{"compound": "SrSnxTi1−xO3 (x = 0.25)–BiScxIn1−xO3 (x = 0.25) heterointerface, (001) orientation, at the in-plane lattice constant of SrTiO3", "method": "an ML model of a dielectric-dependent hybrid with spin–orbit coupling", "remark": "this method failed a lab check", "band offset VBM(first layer) − VBM(second layer) [eV]": -0.98}
{"compound": "BaHfxTi1−xO3 (x = 0.5)–SrZrxHf1−xO3 (x = 0.5) heterointerface, (001) orientation, at the in-plane lattice constant of SrSnO3", "method": "an ML model of a dielectric-dependent hybrid with spin–orbit coupling", "remark": "this method failed a lab check", "band offset VBM(first layer) − VBM(second layer) [eV]": 0.42}
{"compound": "NaSbO3/LaAlO3 on SrTiO3(001)", "method": "an ML model of a dielectric-dependent hybrid with spin–orbit coupling", "remark": "this method failed a lab check", "band offset VBM(first layer) − VBM(second layer) [eV]": -0.83}
{"compound": "β-(AlxGa1−x)2O3 (x = 0.375)–β-(AlxGa1−x)2O3 (x = 0.75) heterointerface, (001) orientation, at the in-plane lattice constant of β-Al1.5In0.5O3", "method": "an ML model of a dielectric-dependent hybrid with spin–orbit coupling", "remark": "this method failed a lab check", "band offset VBM(first layer) − VBM(second layer) [eV]": 0.24}
{"compound": "BaxSr1−xZrO3 (x = 0.5)–BaSnxTi1−xO3 (x = 0.25) heterointerface, (001) orientation, at the in-plane lattice constant of BaSn0.5Ge0.5O3", "method": "an ML model of a dielectric-dependent hybrid with spin–orbit coupling", "remark": "this method failed a lab check", "band offset VBM(first layer) − VBM(second layer) [eV]": -0.42}
{"compound": "LaScO3–CaZrxSn1−xO3 (x = 0.25) heterointerface, (001) orientation, at the in-plane lattice constant of Ba0.5Sr0.5Hf0.25Sn0.75O3", "method": "an ML model of a dielectric-dependent hybrid with spin–orbit coupling", "remark": "this method failed a lab check", "band offset VBM(first layer) − VBM(second layer) [eV]": 0.66}
{"compound": "LaScO3–LaAlxGa1−xO3 (x = 0.5) heterointerface, (001) orientation, at the in-plane lattice constant of La0.5Bi0.5LuO3", "method": "an ML model of a dielectric-dependent hybrid with spin–orbit coupling", "remark": "this method failed a lab check", "band offset VBM(first layer) − VBM(second layer) [eV]": -0.18}
{"compound": "SrTiO3–K0.5Ag0.5Ta0.25Nb0.75O3 heterointerface, (001) orientation, at the in-plane lattice constant of NdGaO3", "method": "an ML model of a dielectric-dependent hybrid with spin–orbit coupling", "remark": "this method failed a lab check", "band offset VBM(first layer) − VBM(second layer) [eV]": -0.31}
{"compound": "SrxPb1−xTiO3 (x = 0.5)–LaAlO3 heterointerface, (001) orientation, at the in-plane lattice constant of NdGaO3", "method": "an ML model of a dielectric-dependent hybrid with spin–orbit coupling", "remark": "this method failed a lab check", "band offset VBM(first layer) − VBM(second layer) [eV]": 1.20}
{"compound": "β-(AlxGa1−x)2O3 (x = 0.625)–β-(AlxGa1−x)2O3 (x = 0.375) heterointerface, (−201) orientation, at the in-plane lattice constant of β-Al0.75Ga1.25O3", "method": "an ML model of a dielectric-dependent hybrid with spin–orbit coupling", "remark": "this method failed a lab check", "band offset VBM(first layer) − VBM(second layer) [eV]": -0.17}
{"compound": "LaGaxY1−xO3 (x = 0.5)–LaAlxSc1−xO3 (x = 0.25) heterointerface, (001) orientation, at the in-plane lattice constant of Ca0.5Pb0.5Zr0.5Ge0.5O3", "method": "an ML model of a dielectric-dependent hybrid with spin–orbit coupling", "remark": "this method failed a lab check", "band offset VBM(first layer) − VBM(second layer) [eV]": -0.09}
{"compound": "SrxPb1−xHfO3 (x = 0.5)–KTaO3 heterointerface, (001) orientation, at the in-plane lattice constant of SrZr0.75Sn0.25O3", "method": "an ML model of a dielectric-dependent hybrid with spin–orbit coupling", "remark": "this method failed a lab check", "band offset VBM(first layer) − VBM(second layer) [eV]": 0.70}